Wherever a method is named below, the value is a machine-learned estimate of what it would give, not a calculation or measurement. Some random noise has been added.

In this work, the segregation energy (minimum dopant energy over interface sites minus its energy within the semiconductor) for substitutional B at the interface of Si(001) with an overlayer of NbIr (remark: an idealized interface) at the ML-r2SCAN level is -1.2 eV.
If you need the defect-pair binding energy (all species neutral, positive for attraction) for zinc-blende InP with an interstitial S atom sitting right next to the As-on-P substitution, ML-HSE06 gives 0.4 eV.
The ML-HSE06 neutral complex binding energy for the Se_N substitutional defect next to a single Ag atom replacing Ga in wurtzite GaN is 3.3 eV.
The short answer is that the ML-HSE06 defect-pair binding energy for an empty S lattice site immediately neighbouring Bi on the S sublattice in WS2 (P63/mmc) (remark: all defects neutral) is 0.31 eV.
Result for an extra Co atom between lattice sites at the Si(001) face beneath a layer of amorphous Ho2Si2O7 (remark: an idealized interface; a learned potential made the glass), ML-r2SCAN level, segregation energy: about -0.2 eV.
The ML-r2SCAN+rVV10 prediction for the work of separation after relaxation of Ag(001) in contact with SnO2(110) (rutile structure) across an interface containing H at 4.7 atoms per nm² (remark: this method failed a lab check: a work of adhesion's change between two substrates) is about 0.6 J/m2.
According to ML-HSE06, the neutral-state binding energy for As on the Si sublattice and a single Sb atom replacing O on neighbouring sites in orthorhombic Si2N2O equals about 4.61 eV.
Within the ML-HSE06 approximation, the association energy (energy released on pairing, with all species neutral) for Br at a site normally held by S and B at a site normally held by Mo in adjacent positions in the MoS2 (P63/mmc) lattice takes the value 2.2 eV.
The neutral-pair binding energy (positive when the pair is more stable than its separate neutral parts) for Ga on the Zn sublattice directly beside Sc at an interstitial site in ZnS (F-43m), according to ML-HSE06, is 1.53 eV.
Next is a monovacancy with three Mg substituted in its first shell in Ge with a single Pt interstitial attached, where ML-HSE06 puts the interstitial binding energy (relative to the existing neutral cluster and a distant neutral interstitial, positive if bound) at about 2.4 eV.
The predicted film-substrate work of separation (including relaxation, with the impurity remaining on the surface where it is more stable) for the Au(001)/GeO2(100) (rutile structure) interface with B impurities at 1.2e15 cm⁻² (remark: not checked against measurements), using ML-r2SCAN, is 0.9 J/m2.
We report the ML-r2SCAN bulk-to-interface transfer energy (dopant energy at the best interface site minus that in the semiconductor) for Au at an interstitial site at the interface of Y3Ge5 on Si(111) (remark: an idealized interface) as -1.4 eV.
The entry for an extra Ag atom between lattice sites at the interface of Si(111) with an overlayer of TaRu (remark: an idealized interface) records the ML-r2SCAN dopant segregation energy as -2.0 eV.
Entry for the nearest-neighbour configuration of substitutional Al on the Ge site and a substitutional As atom in germanium (remark: all defects neutral): ML-HSE06 defect-defect binding energy = 1.6 eV.
Based on ML-HSE06, the binding energy for the Y-on-Ge substitution and Au on a host lattice site on neighbouring sites in germanium (remark: all defects neutral) is estimated at about 2.1 eV.
In this work, the work of adhesion (energy per area to part the interface into relaxed surfaces, leaving the impurity where the energy is lower) for a film of Ag(111) on Al-ended Ti2AlC(0001) (211 MAX structure) with F at a dose of 3.1e14 cm^-2 at the interface (remark: not checked against measurements) at the ML-r2SCAN level is 1.4 J/m².
